ML-r2SCAN+rVV10 predicts that Pd6Ga2S9 [#22] (at 300 K) has a κ_L (isotopically pure) of 11.9 W/mK. ML-r2SCAN+U predicts that Nd8YCr7O24 [P-1] (at 300 K) has a κ_L (isotopically pure) of 6.1 W/mK. ML-DFT (r2SCAN) gives Ba3MgZn2O6 [#12] a κ_L (avg., isotopically pure, 300 K, r2SCAN-BTE) of 1.92 W/mK. ML-r2SCAN+U gives La2MnO4(AsO4) [#119] (at 300 K) a κ_L (isotopically pure) of 6.3 W/mK. ML-DFT (r2SCAN) gives RaGeO3 [#166] a κ_L (avg., isotopically pure, 300 K, r2SCAN-BTE) of 4.2 W/mK. ML-DFT (r2SCAN) gives lanthanum scandium oxide [#62] a κ_L (avg., isotopically pure, 300 K, r2SCAN-BTE) of 5.1 W/mK. ML-DFT (r2SCAN) gives NaYMg30O32 [#123] (at 300 K) a κ_L (isotopically pure) of 23.6 W/mK. ML-DFT (r2SCAN) predicts that BaMgZn3Se5 [#12] (at 300 K) has a κ_L (isotopically pure) of 1.21 W/mK. ML-r2SCAN+U predicts that La7Mo7O30 [#148] (at 300 K) has a κ_L (isotopically pure) of 2.04 W/mK. ML-DFT (r2SCAN) predicts that RaSr3Cd2As3F3 [#14] (at 300 K) has a κ_L (isotopically pure) of 1.69 W/mK. ML-r2SCAN+U predicts that SnMoO4 [C2] (at 300 K) has a κ_L (isotopically pure) of 1.56 W/mK. ML-r2SCAN+rVV10 gives PrSbPt2SeS [C2] (at 300 K) a κ_L (isotopically pure) of 3.4 W/mK. ML-DFT (r2SCAN) predicts that YBi2O4Br [#115] (at 300 K) has a κ_L (isotopically pure) of 6.2 W/mK. ML-DFT (r2SCAN) predicts that K5CuO2S [#69] (at 300 K) has a κ_L (isotopically pure) of 1.07 W/mK. ML-DFT (r2SCAN) predicts that LiPN2 [#122] has a κ_L (avg., isotopically pure, 300 K, r2SCAN-BTE) of 47 W/mK. ML-DFT (r2SCAN) predicts that IrSb2 [#14] (at 300 K) has a κ_L (isotopically pure) of 18.9 W/mK. ML-r2SCAN+rVV10 gives FrAmCl3 [#140] (at 300 K) a κ_L (isotopically pure) of 0.54 W/mK. ML-r2SCAN+rVV10 predicts that chromic oxide [#12] (at 300 K) has a κ_L (isotopically pure) of 36 W/mK. ML-r2SCAN+U predicts that ZnNiSi2O6 [#61] (at 300 K) has a κ_L (isotopically pure) of 5.0 W/mK. ML-r2SCAN+rVV10 predicts that KBa2CaZnAs3 [#1] (temperature: 300) has a κ_L (avg., isotopically pure, 300 K, r2SCAN-BTE) of 1.03 W/mK. ML-r2SCAN+rVV10 predicts that Ag2AlBTe4 [P-4] has a κ_L (avg., isotopically pure, 300 K, r2SCAN-BTE) of 1.18 W/mK. ML-DFT (r2SCAN) gives Nb2AlIn2NiSnO12 [#12] a κ_L (avg., isotopically pure, 300 K, r2SCAN-BTE) of 5.3 W/mK. ML-r2SCAN+rVV10 gives Fr2MgSiSe4 [Pca21] (temperature: 300) a κ_L (avg., isotopically pure, 300 K, r2SCAN-BTE) of 0.39 W/mK. ML-DFT (r2SCAN) gives Cu2CdSnTe2S2 [#5] (temperature: 300) a κ_L (avg., isotopically pure, 300 K, r2SCAN-BTE) of 4.3 W/mK.